These calculated values have been blurred a little, so none is exact

Crystal  Symmetry  Case  Theory  Remark  Result
monoclinic HfO2  -  N_O-N_O pair  approximate HSE06  -  complex binding energy, N_O(-1) + N_O(-1) → N_O–N_O(-2) -0.02 eV
monoclinic ZrO2  -  one Y atom in place of a host Zr atom and one Ti atom in place of a host Zr atom on neighbouring sites  approximate HSE06  -  stabilization energy of the pair in Ti_Zr(0) + Y_Zr(0) → Ti_Zr–Y_Zr(0) 0.49 eV
2H-AlN  -  one H atom in an interstitial position and Ti substituting for Al on neighbouring sites  approximate HSE06  -  energy of the -1/-2 transition above the valence band top 5.77 eV
bixbyite In2O3  Ia-3  nearest-neighbour pair of the Ga_In substitutional defect and a vacancy on the In sublattice  approximate HSE06  Ga_In–v_In(+2) can rearrange into a lower defect; the host may rearrange around Ga_In–v_In(+2); the host may rearrange around Ga_In–v_In(+1)  CBM-referenced depth of ε(+2/+1) 2.65 eV
4H-SiC  -  B at a site normally held by C and a single Cl atom replacing C side by side  approximate HSE06  -  binding energy (positive if they attract) (B_C(-1) + Cl_C(0) → B_C–Cl_C(-1)) 0.28 eV
diamond  -  interstitial H atoms in the +1 charge state  approximate r2SCAN  -  migration barrier (in all three dimensions) 0.32 eV
α-quartz SiO2  -  Mg substituting for Si in the first coordination shell of substitutional Ge on the Si site  approximate HSE06  the host may rearrange around Ge_Si–Mg_Si(+2); the host may rearrange around Ge_Si–Mg_Si(+1)  transition level above valence band (+2/+1) 0.28 eV